Bi2Te3 monolayer on a ZrTe2 electrode; ML-r²SCAN+rVV10 with HSE06 band edges (remark: this method failed a lab check); n-SBH -0.1 eV
non-crystalline GaGeSiTeSe (atomic ratio Ga:Ge:Si:Te:Se = 16:4:32:35:13); ML-hybrid DFT (HSE06) (remark: a learned potential made the glass); estimated electronic band gap ignoring tail states 1.8 eV
CdTi on amorphous SiO2; ML-DFT (r2SCAN) (remark: a learned potential made the glass; this method failed a lab check); effective work function 3.7 eV
BeSe(110) [F-43m] on a TiO2(101) [I41/amd] substrate; ML-r²SCAN+rVV10 with HSE06 band edges; VBM of BeSe relative to TiO2 2.8 eV
AlOBr homobilayer; ML-r²SCAN+rVV10 (remark: this method failed a lab check); work of separation 0.22 J/m2
AlInAs2 (I-42d), C_As; ML-hybrid DFT (HSE06) (remark: further charges may be stable); transition level ε(0/−) measured from the VBM 0.0 eV
α-hafnium nitride bromide; ML-r²SCAN and r²SCAN+rVV10; static dielectric constant ε0 14
Bi4O5Br2 (001) (P21); ML-DFT (r2SCAN); γ_surf 0.2 J/m2